Estimated by a model fitted to DFT

When the 1NN complex of Ta substituting for Hf with the W-on-Hf substitution in monoclinic HfO2 is calculated with ML-predicted HSE06, the binding energy (positive if they attract) (between neutral defects) is 0.11 eV.

When diffusing Co interstitials carrying total charge +2 in Al2O3 (corundum) is calculated with ML-estimated r2SCAN, the long-range migration barrier is 3.22 eV.

When S at a site normally held by C next to an extra Cl atom between lattice sites in 4H-SiC is calculated with ML-predicted HSE06 (remark: shallow levels aren't counted), the transition level above valence band (0/-1) is 2.91 eV.